Machine-learning estimates, not calculations

Q: What does ML-predicted HSE06 give for Zn on Mg's site next to interstitial N in MgO (space group Fm-3m)?
A: The binding energy (positive if they attract) (Fermi level at the valence band's top) is -0.24 eV.